Neural-network predictions (not first-principles results):

Lu₅Ac₃Ge in Cmc2₁ by ML-DFT (r2SCAN) => crystallographic density Dx 9.2 g/cm^3
NbCd₂Bi₂Ir₂I₁₂O₂ in P-31c by ML-DFT (r2SCAN) => crystallographic density Dx 6.04 g/cm^3
CaAuGa2 in Pnma by ML-DFT (r2SCAN) => crystallographic density Dx 7.90 g/cm^3
Sr₂CuBr₆ in P2₁/c by ML-r²SCAN+U+rVV10 => crystallographic density Dx 4.53 g/cm^3